C8H8F4I2Ti2 (P42mc) by ML-r2SCAN+rVV10 -> E$_{form}$ -0.81 eV/atom
tetragonal BeIn$_4$RhSi$_2$ (I4/mcm, tetragonal) by ML-GGA-PBEsol -> E$_{form}$ -0.07 eV/atom
monoclinic Sr(SH)$_2$·2H$_2$O (C2/m, monoclinic) by ML-r2SCAN+rVV10 -> E$_{form}$ -1.12 eV/atom
double perovskite BiLuO$_6$Sr$_2$ by ML-HSE -> E$_{form}$ -2.48 eV/atom